A fitted model's guesses for possibly hypothetical materials (not calculations):

We ran ML-r2SCAN+rVV10 on LiCaPaS4 (lithium calcium protactinium sulfide) in #74 and found that its effective mass of holes is 1.61 m_0.